Approximate values from a learned model for materials that may not exist:

Formula, Method, Remark, Work of separation (WoS) [J/m2]
Pm-3m TbMg (110)/I-42d CuGaSe2 (101), ML-r2SCAN+rVV10, this method failed a lab check, 2.07
C2/m Ni3Sn4 (100)/Fd-3m LaNi2 (110), ML-r2SCAN+rVV10, this method failed a lab check, 3.12
Fm-3m KCl (100)/Pnma SrCO3 (101), ML-r2SCAN+rVV10, this method failed a lab check, 0.41
Pm-3m LaMg (110)/Fm-3m CeO2 (110), ML-r2SCAN+rVV10, this method failed a lab check, 2.82
Fm-3m AcH2 (110)/R-3m Bi2GeTe4 (0001), ML-r2SCAN+rVV10, this method failed a lab check, 1.27
Cmcm VB (111)/P3121 AlAsO4 (0001), ML-r2SCAN+rVV10, this method failed a lab check, 1.78
P-3m1 MgBr2(0001) on F-43m CdTe(100), ML-r2SCAN+rVV10, this method failed a lab check, 0.18
Cmcm ScGe2 (010)/F-43m GaAs (110), ML-r2SCAN+rVV10, this method failed a lab check, 1.45
P63/mmc TaS2 (0001)/R-3m CdCN2 (01-12), ML-r2SCAN+rVV10, this method failed a lab check, 0.39
"R-3m Sb (01-15)/P42/mnm MgF2 (101), coincidence cell 2", ML-r2SCAN+rVV10, this method failed a lab check, 0.25
P4/mbm Hf3Ge2 (100)/Fm-3m NbN (100), ML-r2SCAN+rVV10, this method failed a lab check, 2.78
Immm CsO (010)/Imma Ca3GeO (121), ML-r2SCAN+rVV10, this method failed a lab check, 0.88
Pm-3m AuZn (110)/P63/mmc MoTe2 (0001), ML-r2SCAN+rVV10, this method failed a lab check, 0.59
Pnma PdSi (101)/R-3m TlSbTe2 (0001), ML-r2SCAN+rVV10, this method failed a lab check, 0.78
Fm-3m Co2FeAl (111)/P4/nmm Ba2OTe (001), ML-r2SCAN+rVV10, this method failed a lab check, 1.08
P-3m1 Ge2Sb2Te5 (0001)/Fm-3m CaF2 (110), ML-r2SCAN+rVV10, this method failed a lab check, 0.26
"P42/nmc Zn3P2 (100)/Pm-3m BaSnO3 (100), coincidence cell 4", ML-r2SCAN+rVV10, this method failed a lab check, 1.22
P4/mmm TaRu (101)/Fm-3m NiO (100), ML-r2SCAN+rVV10, this method failed a lab check, 3.00
Pnnm RuSb2 (110)/Fm-3m MgO (100), ML-r2SCAN+rVV10, this method failed a lab check, 0.39
"R-3m Bi2Se3(0001) on Fd-3m Si(100), fit 4", ML-r2SCAN+rVV10, this method failed a lab check, 1.02
P42/mnm TiO2(110) on Fd-3m MgCu2(100), ML-r2SCAN+rVV10, this method failed a lab check, 1.79
I4/mmm SrGa4 (101)/I4/mmm Ca4Bi2O (001), ML-r2SCAN+rVV10, this method failed a lab check, 0.93
C2/m CuAl (10-1)/R-3c InF3 (01-12), ML-r2SCAN+rVV10, this method failed a lab check, 1.59
"Pm-3m YZn (110)/Pnma MgB4 (101), coincidence cell 2", ML-r2SCAN+rVV10, this method failed a lab check, 2.46